At the ML-r2SCAN with HSE06 band edges level, interstitial O in Ti4Sn2Bi6O21 (space group C2/m) (in the growth that favours it most) (remark: further charges may be stable) shows a formation energy with the Fermi level at midgap of 1.6 eV.

According to ML-r2SCAN with hybrid band edges, GaN covered by a-La0.7Lu0.3O1.5 (remark: a learned potential made the glass; this method failed a lab check) has a conduction band lineup (insulator measured from the semiconductor) of 1.6 eV.

At the ML-DFT-r2SCAN level, the (123) orthorhombic Sr3In11 surface (space group Immm, No. 71) shows an E_ads of CH3 (r2SCAN) of 0.7 eV.

At the ML-DFT-HSE06 level, the (100) surface of LiAgTe (space group F-43m) (from the bulk band edges) shows a valence band maximum below the vacuum level of 4.7 eV.

According to ML-DFT-HSE06, a neutral oxygen vacancy defect (Vac_O) in trigonal CsSbTeO6 (space group P312, No. 149) (O-rich regime) has a formation energy E_f of 2.5 eV.

According to ML-r2SCAN+rVV10, monoclinic C6H10Br2Cu2N2O2 (space group C2/c, No. 15) has an enthalpy of formation of -0.3 eV per atom.

According to ML-r2SCAN with HSE06's shift, amorphous S19Sb16Se65 (remark: a learned potential made the glass; this method failed a lab check) has a predicted optical band gap (Tauc) of 1.4 eV.

At the ML-r2SCAN+U level, monoclinic TlSn(HPO4)(PO4) (space group Pc, No. 7) shows a predicted band-gap energy of 3.9 eV.